Q: What does ML-DFT (r2SCAN) give for CrZrMg2 in P4mm?
A: The interband ε2 (3 eV) is 16.0.

Q: What does ML-DFT (r2SCAN) give for Y2SbAg in P4/mmm?
A: The interband ε2 (3 eV) is 11.7.

Task: estimate the ML-DFT (r2SCAN) result for SrCa6LaAu6 in Imm2.
Answer: interband ε2 (3 eV) 3.38

Q: What does ML-DFT (r2SCAN) give for Ti2ScSi in P6_3/mmc?
A: The interband ε2 (3 eV) is 14.1.

Q: What does ML-DFT (r2SCAN) give for Sc3Te10Mo2As10Pd35 in R-3m?
A: The interband ε2 (3 eV) is 12.3.

Task: estimate the ML-DFT (r2SCAN) result for Pt2Mg8Ge in Immm.
Answer: interband ε2 (3 eV) 13.0

Q: What does ML-DFT (r2SCAN) give for AuPtCaSr in Amm2?
A: The interband ε2 (3 eV) is 9.7.

Task: estimate the ML-DFT (r2SCAN) result for ScMg3Ni12 in P4/mmm.
Answer: interband ε2 (3 eV) 10.8

Task: estimate the ML-DFT (r2SCAN) result for InTiMo2 in P4/mmm.
Answer: interband ε2 (3 eV) 25.6

Task: estimate the ML-DFT (r2SCAN) result for In3ScO3 in R-3.
Answer: interband ε2 (3 eV) 7.42

Task: estimate the ML-DFT (r2SCAN) result for Dy2Fe4Ni in I4/mmm.
Answer: interband ε2 (3 eV) 14.0

Task: estimate the ML-DFT (r2SCAN) result for Ba2NiAl2 in R-3m.
Answer: interband ε2 (3 eV) 7.9